Surrogate-model predictions for known or invented materials

Within ML-r²SCAN, a Nb3Ni gate on amorphous HfO2, with 2 O/nm² at the interface (remark: a learned potential made the glass; this method failed a lab check) is found to have an effective workfunction Φ_eff of 3.9 eV.
SrV on amorphous ZrO2 was studied in ML-r²SCAN (remark: a learned potential made the glass; this method failed a lab check), where its effective workfunction Φ_eff equals 3.5 eV.
Within ML-r²SCAN, a crystalline TaFeN2 gate on amorphous Al2O3 (remark: a learned potential made the glass; this method failed a lab check) is found to have an effective workfunction Φ_eff of 4.5 eV.
largely disordered Be3Ni on amorphous ZrO2 was studied in ML-r²SCAN (remark: a learned potential made the glass; this method failed a lab check), where its effective workfunction Φ_eff equals 3.8 eV.
Within ML-r²SCAN, SiLu on amorphous Al2O3 (remark: a learned potential made the glass; this method failed a lab check) is found to have an effective workfunction Φ_eff of 3.5 eV.
Within ML-r²SCAN, a Mo3Ta gate on amorphous HfO2 (remark: a learned potential made the glass; this method failed a lab check) is found to have an effective workfunction Φ_eff of 3.8 eV.
an In3Ni gate on amorphous SiO2 was studied in ML-r²SCAN (remark: a learned potential made the glass; this method failed a lab check), where its effective workfunction Φ_eff equals 4.1 eV.
a crystalline AgPt gate on amorphous HfO2 was studied in ML-r²SCAN (remark: a learned potential made the glass; this method failed a lab check), where its effective workfunction Φ_eff equals 4.9 eV.
Within ML-r²SCAN, a crystalline WN gate on amorphous HfO2 (remark: a learned potential made the glass; this method failed a lab check) is found to have an effective workfunction Φ_eff of 4.0 eV.
a Sr3Cd gate on amorphous HfO2 was studied in ML-r²SCAN (remark: a learned potential made the glass; this method failed a lab check), where its effective workfunction Φ_eff equals 3.2 eV.
a crystalline Hf3PtN4 gate on amorphous HfO2 was studied in ML-r²SCAN (remark: a learned potential made the glass; this method failed a lab check), where its effective workfunction Φ_eff equals 4.2 eV.
Within ML-r²SCAN, crystalline IrC on amorphous Al2O3 (remark: a learned potential made the glass; this method failed a lab check) is found to have an effective workfunction Φ_eff of 4.7 eV.